ML-r2SCAN predicts that non-crystalline Bi0.47Al0.46P0.07O1.57 (remark: a learned potential made the glass) has a zero-frequency dielectric constant of 15.7. ML-r2SCAN gives amorphous Co94Ti6 oxide (remark: a learned potential made the glass) a zero-frequency dielectric constant of 14.4. ML-r2SCAN gives non-crystalline Zn0.7Ti0.22Bi0.08O1.26 (remark: a learned potential made the glass) a zero-frequency dielectric constant of 18.1. ML-r2SCAN gives non-crystalline La0.76Si0.21Ga0.03O1.605 (remark: a learned potential made the glass) a zero-frequency dielectric constant of 21.1. ML-r2SCAN predicts that non-crystalline Hf0.69Al0.31OxNy (N/(N+O) = 0.07) (remark: a learned potential made the glass) has a zero-frequency dielectric constant of 16.8. ML-r2SCAN gives non-crystalline Ga29S65Sc6 (remark: a learned potential made the glass) a zero-frequency dielectric constant of 10.2. ML-r2SCAN predicts that amorphous Si31Ge18S43Te8 (remark: a learned potential made the glass) has a zero-frequency dielectric constant of 8.8. ML-r2SCAN predicts that non-crystalline Ge33Si28Te39 (remark: a learned potential made the glass) has a zero-frequency dielectric constant of 18.7. ML-r2SCAN predicts that non-crystalline Ta0.41Lu0.33Hf0.26O2.04 (remark: a learned potential made the glass) has a zero-frequency dielectric constant of 17.4. ML-r2SCAN predicts that non-crystalline Hf0.43La0.31Al0.26OxNy (N/(N+O) = 0.4) (remark: a learned potential made the glass) has a zero-frequency dielectric constant of 20.8. ML-r2SCAN gives amorphous Ta55La35Nb10 oxide (remark: a learned potential made the glass) a zero-frequency dielectric constant of 20.4. ML-r2SCAN gives amorphous Zr65Y21Hf14 oxide (remark: a learned potential made the glass) a zero-frequency dielectric constant of 22.5.